Predictions of a model fitted to DFT for materials that may not exist (not simulated directly).

[ML-HSE06 hybrid DFT] NdGdO3 [Pnma] (remark: 4f moments left out): volume magnetization μ0M = 0.000 T
[ML-r2SCAN meta-GGA] CaHfOsPt2 [P21]: CIELAB lightness L* = 76.3
[ML-r2SCAN meta-GGA] CuMg [Pm-3m]: net spin moment = 0.000 Bohr magnetons per atom
[ML-r2SCAN meta-GGA] Sc4CoAg [C2/c]: magnon energy bandwidth = 175 meV
[ML-r2SCAN meta-GGA] AgCd2InS4 [I-42m]: vibrational free energy at 100 K = 24.8 meV per atom
[ML-r2SCAN meta-GGA] RaNi4Zn [P-6m2]: charge-current spin polarization Pj = 32 %
[ML-r2SCAN meta-GGA] LaCu2 [P6/mmm]: absorptive part of the interband relative permittivity at 5 eV = 4.66
[ML-r²SCAN+rVV10 shifted to the HSE06 gap] CsY5Te8 [C2/m]: predicted absorption threshold measured from the band-gap energy = 0.595 eV
[ML-r2SCAN meta-GGA] Ba2Ge6Ni [Fm-3m]: spin polarisation at the Fermi level = 5 %
[ML-r2SCAN meta-GGA] HoMo2N5 [Cmce] (remark: 4f moments left out): net spin moment = 0.000 Bohr magnetons per atom
[ML-HSE06 hybrid DFT] GeGaS2 [Pmc21]: refractive index n = 2.70
[ML-r2SCAN meta-GGA] SeNbSi [P-62m]: absorptive part of the interband relative permittivity at 1.5 eV = 11.1
[ML-r²SCAN+rVV10] Ca6S5 [C2/m]: absorptive part of the interband relative permittivity at 1.25 eV = 3.03
[ML-r²SCAN shifted to the HSE06 gap] BaSmTa7O20 [P-6c2]: n(589 nm) = 2.18
[ML-r²SCAN+rVV10] HgMgTe2 [Cm], at 300 K: median phonon mean free path for heat conduction = 17.7 nm
[ML-r²SCAN+U shifted to the HSE06 gap] Sn2Mo3O8 [P63mc]: direct absorption edge (α = 10 μm⁻¹) = 2.67 eV
[ML-r²SCAN+U+rVV10] Tl3RbGeCl6 [R-3c]: specific heat at constant volume at 298 K = 0.273 J g⁻¹ K⁻¹
[ML-r2SCAN meta-GGA] Ca2RuSn [P21/m]: optical reflectivity R at 633 nm = 51.4 %
[ML-r²SCAN+SOC] Al4AgAs2P3O19 [C2/m]: spin splitting of the conduction band = 0.0 meV
[ML-r2SCAN meta-GGA] Zr3BeNb2Al2 [P21/m]: K/G = 2.04
[ML-r²SCAN shifted to the HSE06 gap+SOC] Tl2Pb3(CO3)3F2 [P63/mmc]: refractive index for 589 nm light polarised normal to the c axis = 2.13
[ML-r2SCAN meta-GGA] Pd4C5Ga [P4/mmm]: formation energy with SOC = 0.16 eV atom⁻¹
[ML-r²SCAN+U+rVV10 shifted to the HSE06 gap] Fr2NiCl5 [P4/mmm]: direct absorption edge (α = 1 μm⁻¹) = 1.81 eV
[ML-r2SCAN meta-GGA] La2Nb2SiSnO12 [Pnma]: net spin moment = 0.000 Bohr magnetons per atom